At the ML-HSE06+SOC level, the interface of AlAsSb (75% Sb) with MgSTe (56.25% Te) (substrate: In0.3125Ga0.6875Sb(001)) (remark: this method failed a lab check) shows a conduction-band edge of MgS0.4375Te0.5625 above that of AlAs0.25Sb0.75 of 0.20 eV. At the ML-r²SCAN+rVV10 level, monoclinic BiGaTiS5 [No. 12] shows a shear modulus of 21.7 GPa. At the ML-r²SCAN+rVV10 with HSE06 band edges level, tetragonal NbP (101)/monoclinic InGa3N4 (010) [wurtzite (11-20)] (remark: this method failed a lab check) shows an n-type Schottky barrier height of 0.19 eV. At the ML-r²SCAN with HSE06 band edges level, a lanthanum atom occupying a barium lattice site (LaBa) in monoclinic BaSn2O3 [No. 15] (under the most favorable growth conditions for the defect) (remark: further charges may be stable) shows a formation energy (EF = Eg/2) of 0.37 eV. At the ML-r2SCAN level, a LaOs2 contact to ZnO (000-1) shows an energy per unit interface area of -4.34 J m⁻². At the ML model of a calculation of effective masses (r²SCAN on HSE06's structure, without spin-orbit coupling) level, trigonal cesium hexafluorogermanate [No. 164] shows a direction-averaged hole mass of 23.3 m_0. At the ML-r²SCAN+rVV10 with HSE06 band edges level, Cmcm InPO4(001) on Pbcn BiVO4(010) shows a valence-band edge of InPO4 above that of BiVO4 of 0.36 eV. At the ML-r2SCAN level, tetragonal NbIr6Sn [No. 123] shows an estimated bandgap of 0.00 eV. According to ML-r2SCAN, tetragonal Co2Rh2Ir [No. 123] has an E_form of 0.05 eV per atom. At the ML-RPBE level, the (100) orthorhombic CoIr surface [No. 51] shows a RPBE adsorption energy of O of 0.33 eV. At the ML-HSE06+SOC level, the interface of In0.1875Ga0.8125As0.625Sb0.375 with SiGe (59.375% Ge) (substrate: In0.3125Al0.25Ga0.4375As(110)) (remark: this method failed a lab check) shows a valence-band edge of In0.1875Ga0.8125As0.625Sb0.375 above that of Si0.40625Ge0.59375 of 0.08 eV. According to ML-r2SCAN, the (111) cubic Tm2MgCo2S7 surface [No. 227] (remark: 4f levels left out) has an E_vac − E_VBM of 4.55 eV. According to ML-r2SCAN, the (30-2) monoclinic Ba2CaB6O12 surface [No. 5] (from the bulk band edges) has an E_vac − E_VBM of 6.64 eV. At the ML-r²SCAN+rVV10 level, the (001) surface of CsAgSe [I4/mmm] (from the bulk band edges) shows an E_vac − E_VBM of 3.28 eV. According to ML-r²SCAN+U, tetragonal Ac2MgO4 [No. 138] has a conduction-band effective mass of 0.54 m_0. According to ML-r2SCAN, the (110) orthorhombic BeZnAl2As2Se2 surface [No. 17] has an E_vac − E_VBM of 5.68 eV. According to ML-r²SCAN+rVV10, cubic ZnSe (110) with an orthorhombic InSbS3 (001) overlayer (remark: this method failed a lab check) has a work of separation (WoS) of 0.26 J m⁻². According to ML-r²SCAN with HSE06 band edges, a RhSb contact to AlGaN2 (000-1) (remark: this method failed a lab check) has an n-type Schottky barrier height of 2.59 eV. According to ML-r²SCAN+rVV10 with HSE06 band edges, a mercury atom occupying a selenium lattice site (HgSe) in monoclinic Sr2Ge2Se5 [No. 14] (under the most favorable growth conditions for the defect) (remark: further charges may be stable) has a formation energy (EF = Eg/2) of 1.45 eV. According to ML-r2SCAN, orthorhombic CuIr5PtZnAg4 [No. 44] has an E_form of 0.02 eV per atom. At the ML-r²SCAN with HSE06 band edges level, Nb5Sb4 on AlGaAs2(001) (remark: this method failed a lab check) shows an n-type Schottky barrier height of 0.96 eV. At the ML-r2SCAN level, an amorphous SiO2/HfO2 gate stack with 50% Eu–50% Nb oxide dipole layer (remark: a learned potential made the glass; this method failed a lab check; the HfO2 is largely crystalline) shows a ΔVt of -0.236 V. According to ML-r²SCAN with hybrid band edges, Nb0.9Pr0.1O2.4 on top of GaN (remark: a learned potential made the glass; this method failed a lab check; 4f levels left out) has a conduction band offset (CBO, barrier for electrons) of 0.90 eV. According to ML-r²SCAN+rVV10 with HSE06 band edges, the AlF3 (01−12)–K (110) interface has an n-type Schottky barrier height of 1.52 eV.